Machine-learning estimates

We ran ML-r2SCAN+rVV10 with HSE06 band edges on Sr(111) on HfSiO4(100) (zircon structure) and found that its Schottky barrier to the conduction band is 1.65 eV. We ran ML-r2SCAN+rVV10 with HSE06 band edges on the MgGa2O4(001)/TiN(001) interface and found that its Schottky barrier to the conduction band is 0.45 eV. When the WO3(010)/Al(001) interface is calculated with ML-r2SCAN+rVV10 with HSE06 band edges, the Schottky barrier to the conduction band is -0.13 eV. We ran ML-r2SCAN+rVV10 with HSE06 band edges on the KMgF3(110)/Au(111) interface and found that its Schottky barrier to the conduction band is 4.29 eV.